Crystal  Space group  System  Theory  Remark  Result
BeGaN<sub>3</sub>Si  #9  (010)-oriented surface  ML-r²SCAN+rVV10  -  surface energy 2.49 J/m2
rock salt-structured KCl(001) with an In(101) overlayer  -  -  ML-r²SCAN+rVV10 with HSE06 band edges  -  electron barrier 2.68 eV
CaCd<sub>2</sub>P<sub>2</sub>(0001) (P-3m1) covered by TiSi(001) (Pnma)  -  -  ML-r²SCAN+rVV10  this method failed a lab check  work of separation 1.36 J/m²
H<sub>16</sub>N<sub>20</sub>  #2  -  ML-r²SCAN+rVV10  -  hole mass 7.6 m_e
Ca<sub>5</sub>CuMo<sub>2</sub>PtSi<sub>2</sub>  #127  (210)-oriented surface  ML-r2SCAN  -  work function 2.89 eV
Al  -  dilute solid solution of tellurium  ML-r2SCAN  -  heat of solution from its element 1.79 eV
a-HfGeO<sub>x</sub> (Hf:Ge = 87:13)  -  -  ML-r²SCAN+rVV10  a learned potential made the glass  density 8.82 g/cm³
VPt2 on ZnO(000-1)  -  -  ML-r2SCAN  -  interface energy 0.83 J/m²
AlCuHg<sub>2</sub>Se<sub>4</sub>  #82  gadolinium-for-mercury substitution (GdHg)  ML-r²SCAN+rVV10 with HSE06 band edges  further charges may be stable; 4f levels left out  transition level above valence band (+1/0) 0.84 eV
Ag<sub>7</sub>Lu<sub>12</sub>S<sub>7</sub>Te<sub>4</sub>  #10  -  ML-HSE06  -  predicted band gap 0.00 eV
Ge(110) (Fd-3m)/Cu<sub>3</sub>NbS<sub>4</sub>(110) (P-43m) heterostructure  -  -  ML-r²SCAN+rVV10 with HSE06 band edges  -  valence offset (film less substrate) 1.51 eV
Pd<sub>3</sub>S<sub>4</sub>Zn  #84  neutral sulfur vacancy (VS), S-rich growth conditions  ML-r2SCAN  -  formation energy 2.80 eV